Nd$_{4}$MgW$_{2}$O$_{13}$ has a room-temperature ML-estimated polycrystalline bulk modulus of 141 gigapascals.
FeSi$_{2}$NiO$_{6}$ has a room-temperature ML-estimated polycrystalline bulk modulus of 235 gigapascals.
Cs$_{3}$Sc$_{2}$Br$_{9}$ has a room-temperature ML-estimated polycrystalline bulk modulus of 11.5 gigapascals.
Li0.3Pb0.7 has a room-temperature ML-estimated polycrystalline bulk modulus of 24.1 gigapascals.
SrY2S4 [Pnma] has a room-temperature ML-estimated polycrystalline bulk modulus of 69 gigapascals.
Cr$_{3}$SbTe$_{4}$S has a room-temperature ML-estimated polycrystalline bulk modulus of 51 gigapascals.
S(FeBa$_{3}$)$_{4}$ [Im$\bar{3}$] has a room-temperature ML-estimated polycrystalline bulk modulus of 14.0 gigapascals.
EuPd$_{3}$B$_{0.384}$Si$_{0.096}$ has a room-temperature ML-estimated polycrystalline bulk modulus of 137 gigapascals.
Ba$_{2}$Al$_{6}$O$_{11}$ has a room-temperature ML-estimated polycrystalline bulk modulus of 109 gigapascals.
Be$_{4}$Sn$_{2}$O$_{7}$(OH)$_{2}$ has a room-temperature ML-estimated polycrystalline bulk modulus of 104 gigapascals.
Ni0.9Ta0.1WO4 has a room-temperature ML-estimated polycrystalline bulk modulus of 189 gigapascals.